{"formula": "monoclinic Zr2SeS3", "sg": "C2/m, monoclinic", "case": "vanadium at the zirconium position", "xc": "ML-DFT-HSE06", "remark": "further charges may be stable", "(0/−1) defect level above the top of the valence band [eV]": 0.4}
{"formula": "W", "case": "dilute Rh impurity", "xc": "ML-DFT-r2SCAN", "solution enthalpy referenced to the pure solute element [eV]": 1.0}
{"formula": "Rh in hcp Co at 700 K", "xc": "ML-DFT-r2SCAN", "segregation free energy at grain boundaries (ΔF_seg) [eV]": -0.2}
{"formula": "LiGeS2", "sg": "Pnnm", "xc": "ML-DFT-r2SCAN", "hole effective mass [m0]": 1.1}
{"formula": "B-terminated ZrB2(0001)–Be(0001) interface", "xc": "ML-r2SCAN+rVV10", "remark": "this method failed a lab check", "W_sep [J m⁻²]": 4.0}
{"formula": "monoclinic KH7C3O3", "sg": "C2/m, monoclinic", "xc": "ML-r2SCAN+rVV10", "remark": "without LO-TO splitting", "ω_max(Γ) [1/cm]": 3231}
{"formula": "RbCuFe(NbO4)2", "sg": "P21/c", "xc": "ML-DFT-HSE06", "predicted Eg [eV]": 3.4}
{"formula": "tetragonal Ca-Au-Sn compound Ca2Au2Sn", "sg": "P4/mbm, tetragonal", "xc": "ML-DFT-r2SCAN", "ωp [eV]": 5.0}
{"formula": "orthorhombic CaTa2CrMo2O11", "sg": "Pmmn, orthorhombic", "xc": "ML-r2SCAN+U", "hole effective mass [m0]": 3.2}
{"formula": "rhombohedral francium mercury arsenide Fr4HgAs2", "sg": "R-3m, rhombohedral", "case": "francium vacancy hopping, ion charge: 3, path: the easiest", "xc": "ML-r2SCAN+rVV10 on a learned potential's paths", "diffusion energy barrier [eV]": 0.3}
{"formula": "cubic VN(100)/yellow TlI(010) stack", "xc": "ML-r2SCAN+rVV10 with HSE06 band edges", "remark": "this method failed a lab check", "n-type barrier height [eV]": 0.4}
{"formula": "orthorhombic Hf-Rh-In compound Hf2Rh2In", "sg": "Immm, orthorhombic", "xc": "ML-DFT-r2SCAN", "ωp [eV]": 4.1}
{"formula": "orthorhombic NiTeO4", "sg": "Imma, orthorhombic", "xc": "ML-r2SCAN+U", "remark": "without LO-TO splitting", "ω_max(Γ) [1/cm]": 785}
{"formula": "Zr(0001) on Ta2O5(100) (B-type pentoxide structure)", "xc": "ML-r2SCAN+rVV10 with HSE06 band edges", "n-type barrier height [eV]": 0.7}
{"formula": "rhombohedral sodium hafnium telluride Na2HfTe2", "sg": "R-3m, rhombohedral", "xc": "ML-HSE06+D3", "E_form [eV per atom]": -0.8}
{"formula": "MgAl2Ti3O10", "sg": "Amm2", "xc": "ML-DFT-HSE06", "static k value": 18}
{"formula": "tetragonal magnesium platinum nitride MgPt5N", "sg": "P4/mmm, tetragonal", "case": "Mg–Pt antisite pair, charge: 0", "xc": "ML-DFT-r2SCAN", "antisite pair formation energy (nearby sites) [eV]": 1.9}
{"formula": "MoO(OH)", "sg": "R3m", "case": "(10-14) surface, from the bulk band edges", "xc": "ML-r2SCAN+U", "ionisation energy [eV]": 5.2}
{"formula": "orthorhombic SiNBr", "sg": "Pmmn, orthorhombic", "case": "nitrogen-site vacancy (V_N)", "xc": "ML-DFT-HSE06", "remark": "further charges may be stable", "(+1/0) defect level above the top of the valence band [eV]": 2.7}
{"formula": "orthorhombic Y3Al14Co43Si7O", "sg": "Cmmm, orthorhombic", "xc": "ML-DFT-r2SCAN", "bulk modulus B [GPa]": 177}
{"formula": "orthorhombic PbCdO3·H2O", "sg": "Amm2, orthorhombic", "case": "(013) surface", "xc": "ML-DFT-r2SCAN", "surface energy [J m⁻²]": 0.6}
{"formula": "tetragonal Sr-Gd-Y-Ga compound Sr3Gd4YGa16", "sg": "P-4m2, tetragonal", "case": "(112) surface", "xc": "ML-DFT-r2SCAN", "work function Φ [eV]": 3.7}
{"formula": "tetragonal zirconium chromium bismuth arsenide Zr8Cr3Bi6As6", "sg": "I4/mmm, tetragonal", "case": "(101) surface", "xc": "ML-DFT-r2SCAN", "DFT-r2SCAN adsorption energy of atomic hydrogen [eV]": -0.8}
{"formula": "hexagonal SrZr35Ge7Sb22", "sg": "P6_3/mcm, hexagonal", "xc": "ML-PBEsol with spin–orbit coupling", "electron-phonon resistivity at 300 K [uOhm cm]": 87}
{"formula": "orthorhombic silver ruthenium sulfide Ag2RuS3", "sg": "Cmc2_1, orthorhombic", "xc": "ML-r2SCAN+rVV10", "electron effective mass m* [m0]": 1.4}
{"formula": "amorphous ZrO2-HfO2-SiO2 (molar ratio 60:24:16)", "xc": "ML-r2SCAN with HSE06's shift", "remark": "a learned potential made the glass; this method failed a lab check", "predicted Eg (Tauc) [eV]": 5.3}
{"formula": "monoclinic indium selenide InSe", "sg": "C2/m, monoclinic", "case": "fluorine at the selenium position (F_Se)", "xc": "ML-DFT-HSE06", "remark": "further charges may be stable", "(+1/0) defect level above the top of the valence band [eV]": 1.4}
{"formula": "monoclinic scandium aluminum carbide ScAl7C8", "sg": "Cm, monoclinic", "case": "carbon-on-aluminum antisite defect (C_Al)", "xc": "ML-DFT-HSE06", "remark": "further charges may be stable", "(0/−1) defect level above the top of the valence band [eV]": 1.4}
{"formula": "Ti2HfTaRu4", "sg": "R-3m", "case": "(01-12) surface", "xc": "ML-DFT-r2SCAN", "work function Φ [eV]": 3.7}
{"formula": "HfRh3 in contact with AlAs(110)", "xc": "ML-r2SCAN with HSE06 band edges", "remark": "this method failed a lab check", "n-type barrier height [eV]": 0.8}
{"formula": "monoclinic Li2(OH)(SeH)", "sg": "Pm, monoclinic", "xc": "ML-DFT-r2SCAN", "electron effective mass m* [m0]": 0.4}
{"formula": "In0.4375Ga0.5625As/GaSb on ZnTe(001)", "xc": "ML-HSE06 with spin–orbit coupling", "remark": "this method failed a lab check", "valence band offset Ev(first layer) − Ev(second layer) [eV]": -0.5}